Estimated by a model fitted to DFT

formula	functional	remark	work of separation [J/m²]
Ru (0001) (P63/mmc)/Ni3Si (111) (Pm-3m) stack	ML-r2SCAN+rVV10	-	4.66
Fd-3m MgAl2O4(111) on Ibam SiS2(100)	ML-r2SCAN+rVV10	-	0.39
Pd (001) coating on ZnAl2O4 (001)	ML-r2SCAN+rVV10	this method failed a lab check: a work of adhesion's change between two substrates	1.2
Ta5Si3 (110) (I4/mcm)/ZnPtF6 (01-12) (R-3) stack	ML-r2SCAN+rVV10	this method failed a lab check: work of separation	3.89
Na3P (10-10) (P63/mmc)/ZrSe2 (0001) (P-3m1) stack	ML-r2SCAN+rVV10	-	0.52
La (001) coating on LiGaO2 (100)	ML-r2SCAN+rVV10	this method failed a lab check: a work of adhesion's change between two substrates	2.48
PdSb2 (100) (Pa-3)/HfIr3 (100) (Pm-3m) stack	ML-r2SCAN+rVV10	-	3.19
YSi (001) (Cmcm)/Fe (100) (Im-3m) stack	ML-r2SCAN+rVV10	-	3.1
SrAg5 (0001) (P6/mmm)/TiTc (100) (Pm-3m) stack	ML-r2SCAN+rVV10	-	2.42
Pm-3m TaIr3(111) on Pm-3m FeNi3(111)	ML-r2SCAN+rVV10	-	4.66
Nb6C5 (11-1) (C2/m)/Ti2InN (0001) (P63/mmc) stack	ML-r2SCAN+rVV10	-	4.22
AlAsO4 (01-12) (P3121)/SiO2 (100) (P41212) stack	ML-r2SCAN+rVV10	-	2.77
YGe (010) (Cmcm)/PtIn2 (111) (Fm-3m) stack	ML-r2SCAN+rVV10	-	1.85
Ho (10-10) (P63/mmc)/CoGe2 (110) (Cmce) stack	ML-r2SCAN+rVV10	-	3.7
Zn(0001) on PtCoO2(01−12) (delafossite structure)	ML-r2SCAN+rVV10	this method has passed no lab check, and failed one on pairs that react	1.49
SrSn (001) (Cmcm)/CaNb2O6 (100) (Pbcn) stack	ML-r2SCAN+rVV10	this method failed a lab check: work of separation	1.33